## La6Nd3Sn6Ir4Au (P-1)
ML-r2SCAN meta-GGA results
bulk modulus of elasticity: 73 GPa

## sodium zinc pyrophosphate (P42/mnm)
ML-r2SCAN meta-GGA results
bulk modulus of elasticity: 58 GPa

## Ti2AlW5O16 (Cmmm)
ML-r2SCAN+U results
bulk modulus of elasticity: 253 GPa

## NbNiRuCu (Pmmm)
ML-r2SCAN meta-GGA results
bulk modulus of elasticity: 233 GPa

## SrSn(VO4)2 (C2/m)
ML-r2SCAN meta-GGA results
bulk modulus of elasticity: 51 GPa

## Mg4InGe3 (Pmm2)
ML-r2SCAN meta-GGA results
bulk modulus of elasticity: 54 GPa

## Ca3GeO5 (P63mc)
ML-r2SCAN meta-GGA results
bulk modulus of elasticity: 96 GPa

## C2H7N4LiO2 (Pnma)
ML-r2SCAN+rVV10 results
bulk modulus of elasticity: 22 GPa

## BaLa2TiN4 (Cmcm)
ML-r2SCAN meta-GGA results
bulk modulus of elasticity: 103 GPa

## Si2S3 (Cc)
ML-r2SCAN meta-GGA results
bulk modulus of elasticity: 11 GPa

## Sr2MnPd (Pnma)
ML-r2SCAN meta-GGA results
bulk modulus of elasticity: 32 GPa

## Ta2AlN (R-3m)
ML-r2SCAN meta-GGA results
bulk modulus of elasticity: 212 GPa

## ordered Mg0.8Cd0.2Se (I-4)
ML-r2SCAN+rVV10 results
bulk modulus of elasticity: 51 GPa

## GeHf(SO4)3 (R3c)
ML-r2SCAN+U results
bulk modulus of elasticity: 48 GPa

## CaLaPd (P4/mmm)
ML-r2SCAN meta-GGA results
bulk modulus of elasticity: 39 GPa

## Ta6AlAs (Pm-3)
ML-r2SCAN meta-GGA results
bulk modulus of elasticity: 198 GPa

## Zn2SiB2 (P-3m1)
ML-r2SCAN meta-GGA results
bulk modulus of elasticity: 103 GPa

## Co5P (Cmme)
ML-r2SCAN meta-GGA results
bulk modulus of elasticity: 207 GPa

## LaCu5Si3 (Cmcm)
ML-r2SCAN meta-GGA results
bulk modulus of elasticity: 125 GPa

## V2Co3Ni (Cmmm)
ML-r2SCAN meta-GGA results
bulk modulus of elasticity: 209 GPa

## YRhGe (Pnma)
ML-r2SCAN meta-GGA results
bulk modulus of elasticity: 125 GPa

## MgSnTeS6 (P321)
ML-r2SCAN meta-GGA results
bulk modulus of elasticity: 37 GPa

## NbMo6Sn6 (P6/mmm)
ML-r2SCAN meta-GGA results
bulk modulus of elasticity: 150 GPa

## Y2Zn3Si3Mo8Ir4 (P-4m2)
ML-r2SCAN meta-GGA results
bulk modulus of elasticity: 211 GPa